Estimates only: a machine-learned model predicted what each named method would give, and no value below is a calculation or measurement. Some random noise has been added.

Question: For B in an interstitial position neighboring Hf in an interstitial position in C (Fd$\bar{3}$m), what is the binding energy (positive if they attract) (between neutral defects) in ML-hybrid DFT (HSE06)? Answer: about 4.2 eV.
Going by ML-hybrid DFT (HSE06), the binding energy (neutral pair relative to its separate neutral parts, positive if bound) for a defect pair in single-layer MoS2 with one F atom adsorbed on the sheet next to the O_S substitutional defect should be about 1.08 eV.
Turning to interstitial Ni next to interstitial Pd in diamond cubic Si (Fd-3m), the ML-hybrid DFT (HSE06) pairing energy (neutral pair from neutral constituents, energy cost of separating the pair) amounts to 1.17 eV.
Within ML-hybrid DFT (HSE06), the complex binding energy (positive if bound) for neutral pair from neutral constituents for the Au-Br pair (Au_i–Br_O) in alpha-Al2O3 (R-3c, rhombohedral) comes to 3.48 eV.
For a Se–Cr defect pair (Se$_{C}$–Cr$_{i}$) in 3C-SiC (F$\bar{4}$3m), we find the ML-hybrid DFT (HSE06) binding energy (positive = bound) for neutral pair from neutral constituents to be 0.5 eV.
We consider the (C$_{O}$–Ti$_{i}$) defect complex in corundum (Al$_{2}$O$_{3}$), for which the ML-hybrid DFT (HSE06) binding energy (neutral pair from neutral constituents, energy released on pairing) is 7.21 eV.
The segregation energy (best interface site versus semiconductor bulk, negative values favour pile-up) that ML-DFT (r2SCAN) assigns to the RhSn2 (relaxed from COD 1523795)/Si(001) heterointerface hosting the P-on-Si substitution (remark: an idealized interface) is about -0.72 eV.
The ML-DFT (r2SCAN) functional places the interface segregation energy (referenced to the dopant inside the semiconductor, negative if the best interface site attracts it) for the Al_Ge substitutional defect at the amorphous Lu2O3/Ge(001) interface (remark: an idealized interface; a learned potential made the glass) at -1.7 eV.
Here the impurity-modified work of separation for Re(0001) deposited over Cl at a coverage of 0.80 ML on Ta-terminated Ta2B(001) (remark: this method has passed no lab check, and failed one on pairs that react) is given by ML-r2SCAN+rVV10 as 0.94 J m⁻².
The segregation energy (final minus initial energy as the dopant leaves the semiconductor interior for the best interface site) for the Sn-on-Si substitution at the plane of contact between amorphous Ga2O3 and Si(001) (remark: an idealized interface; a learned potential made the glass), according to ML-DFT (r2SCAN), is 0.07 eV.
